Surrogate-model predictions

At the ML-predicted r2SCAN level, substitutional Re on the Al sublattice diffusing with a Al vacancy [-3] in Al2O3 (corundum) shows a diffusion barrier of 2.8 eV.

At the ML-predicted HSE06 level, Si(i) [0] in ZrO2 (monoclinic) shows an activation energy for migration of 2.2 eV.